| Crystal | Theory | Remark | n-type Schottky barrier height [eV] |
|---|---|---|---|
| copper(100) (Fm-3m)/calcium zirconate (100) (Pm-3m) | ML-r²SCAN+rVV10 with HSE06 band edges | this method failed a lab check | 1.84 |
| SrNb4O6(001) (P4/mmm)/strontium hydride chloride (001) (P4/nmm) | ML-r²SCAN+rVV10 with HSE06 band edges | this method failed a lab check | 0.95 |
| indium(110) (I4/mmm)/indium nitride (10-10) (P63mc) | ML-r²SCAN+rVV10 with HSE06 band edges | this method failed a lab check | -0.76 |
| zirconium dihydride (101) (I4/mmm)/aluminum phosphide (110) (F-43m) | ML-r²SCAN+rVV10 with HSE06 band edges | this method failed a lab check | 0.50 |
| aluminum(111) (Fm-3m)/bismuth oxytelluride (112) (I4/mmm) | ML-r²SCAN+rVV10 with HSE06 band edges | this method failed a lab check | -0.54 |
| ThIr5(0001) (P6/mmm)/dicalcium stannide (100) (Pnma) | ML-r²SCAN+rVV10 with HSE06 band edges | this method failed a lab check | 0.34 |
| protactinium(101) (I4/mmm)/disilicon dinitride oxide (010) (Cmc21) | ML-r²SCAN+rVV10 with HSE06 band edges | this method failed a lab check | 3.37 |
| zirconium nitride (100) (Fm-3m)/lithium phosphide (0001) (P63/mmc) | ML-r²SCAN+rVV10 with HSE06 band edges | this method failed a lab check | -0.32 |
| Ti3O(0001) (P-31c)/xenon(100) (Fm-3m) | ML-r²SCAN+rVV10 with HSE06 band edges | this method failed a lab check | 2.40 |
| Sb2Te(0001) (P-3m1)/indium phosphide (100) (F-43m) | ML-r²SCAN+rVV10 with HSE06 band edges | this method failed a lab check | 0.69 |
| P63/mmc C(0001) on Pa-3 MgSe2(100) | ML-r²SCAN+rVV10 with HSE06 band edges | this method failed a lab check | 1.11 |
| tungsten disilicide (001) (I4/mmm)/zinc aluminate (100) (Fd-3m) | ML-r²SCAN+rVV10 with HSE06 band edges | this method failed a lab check | 2.17 |
| chromium aluminum carbide (0001) (P63/mmc)/Ga2AsP(100) (P-4m2) [zincblende (110)] | ML-r²SCAN+rVV10 with HSE06 band edges | this method failed a lab check | 0.81 |
| zirconium tritelluride (001) (P21/m)/lanthanum aluminate (10-11) (R-3c) | ML-r²SCAN+rVV10 with HSE06 band edges | this method failed a lab check | 3.05 |
| Pnma HfSi(210) on I4/mmm Ca4Bi2O(001) | ML-r²SCAN+rVV10 with HSE06 band edges | this method failed a lab check | 0.81 |
| V8N(100) (P42/mnm)/LaAsTe(101) (Pnma) | ML-r²SCAN+rVV10 with HSE06 band edges | this method failed a lab check | 0.09 |
| LiPb(11-20) (R-3m)/magnesium fluoride (100) (P42/mnm), lattice match 2 | ML-r²SCAN+rVV10 with HSE06 band edges | this method failed a lab check | 1.90 |
| platinum(111) (Fm-3m)/YAG(110) (Ia-3d) | ML-r²SCAN+rVV10 with HSE06 band edges | this method failed a lab check | 3.30 |
| scandium antimonide (100) (Fm-3m)/bismuth selenide (0001) (R-3m) | ML-r²SCAN+rVV10 with HSE06 band edges | this method failed a lab check | -0.91 |
| P63/mmc Ti(0001) on I41/amd BaCu2O2(001) | ML-r²SCAN+rVV10 with HSE06 band edges | this method failed a lab check | 0.34 |
| titanium disilicide (021) (Cmcm)/ScAl3N4(010) (Cm) [wurtzite (11-20)] | ML-r²SCAN+rVV10 with HSE06 band edges | this method failed a lab check | 1.96 |
| P4/mmm TiAl(101) on F-43m BAs(111)B, fit 2 | ML-r²SCAN+rVV10 with HSE06 band edges | this method failed a lab check | 1.16 |
| copper(110) (Fm-3m)/CaZn2P2(0001) (P-3m1) | ML-r²SCAN+rVV10 with HSE06 band edges | this method failed a lab check | 0.83 |
| rhodium(100) (Fm-3m)/strontium bismuth tantalate (100) (Cmc21) | ML-r²SCAN+rVV10 with HSE06 band edges | this method failed a lab check | 1.09 |
| Fm-3m Ag(110) on P-4m2 Si3Ge(112) [diamond structure (110)] | ML-r²SCAN+rVV10 with HSE06 band edges | this method failed a lab check | 0.58 |
| gold(111) (Fm-3m)/Ca3GeO(110) (Imma) | ML-r²SCAN+rVV10 with HSE06 band edges | this method failed a lab check | 0.80 |
| actinium(100) (Fm-3m)/CaMg2As2(0001) (P-3m1), lattice match 3 | ML-r²SCAN+rVV10 with HSE06 band edges | this method failed a lab check | 0.44 |
| P6/mmm LaGa2(0001) on Fddd BaAu2P4(001) | ML-r²SCAN+rVV10 with HSE06 band edges | this method failed a lab check | 0.23 |
| molybdenum dioxide (010) (P21/c)/beryllium silicon nitride (100) (Pna21) | ML-r²SCAN+rVV10 with HSE06 band edges | this method failed a lab check | 4.07 |
| Ibam Ti6Ge5(110) on F-43m BP(110) | ML-r²SCAN+rVV10 with HSE06 band edges | this method failed a lab check | 1.14 |
| P-6m2 WC(10-10) on F-43m ZnS(110) | ML-r²SCAN+rVV10 with HSE06 band edges | this method failed a lab check | 1.19 |
| rhenium(0001) (P63/mmc)/Rb2Se3(110) (Cmc21) | ML-r²SCAN+rVV10 with HSE06 band edges | this method failed a lab check | 1.04 |